Properties predicted by machine learning:

ML-r2SCAN+U+rVV10 gives TlF4 (#14) (for T = 300 K) an isotopically pure lattice thermal conductivity of 1.45 W/(m K).